{"formula": "Rb3LaV2O8", "sg": "P-3m1", "xc": "ML-r2SCAN", "E(VB) − E(VB−1) in the spin channel of the valence-band maximum [eV]": 0.003}
{"formula": "Al3IrSe2", "sg": "P-3m1, #164", "xc": "ML-r2SCAN", "mean atomic volume [Å^3/atom]": 21.0}